Estimated by a model fitted to DFT

| crystal | space group | system | functional | migration barrier [eV] |
|---|---|---|---|---|
| silicon carbide | No. 186 | v_{C}-mediated Mo_{C} diffusion, 4H, q=-2 | ML-estimated r2SCAN meta-GGA | 4.12 |